README: all listed values are machine-learned estimates of what the stated method would give and should not be cited as calculations or measurements. Some random noise has been added.

Note on a single Sn atom replacing Si at the interface of SiGe (100) with an overlayer of TiSb (relaxed from COD 1531830) (remark: an idealized interface): solute segregation energy (energy with the dopant at its preferred interface site less that with it in the semiconductor) with ML-DFT-r2SCAN is -0.3 eV.
The predicted segregation energy (final minus initial energy as the dopant leaves the semiconductor interior for the best interface site) for VGe₂ on Ge (110) with a single Sb atom replacing Ge at the interface (remark: an idealized interface), using ML-DFT-r2SCAN, is -1.1 eV.
Density functional theory with ML-DFT-r2SCAN puts the segregation energy (best interface site versus semiconductor bulk, negative values favour pile-up) for a substitutional Se atom placed at the YPt₂ (relaxed from COD 2310882)-on-Si (110) interface (remark: an idealized interface) at -2.6 eV.
The table lists the ML-DFT-r2SCAN best-site segregation energy for an interface between HfGe (FeB type) and Si (100) containing an interstitial B atom (remark: an idealized interface) as -5.2 eV.
Modelling a substitutional Se atom at the boundary between Si (100) and a film of LaSn₃ (relaxed from COD 5910073) (remark: an idealized interface) with ML-DFT-r2SCAN, one finds that the dopant segregation energy is -1.94 eV.
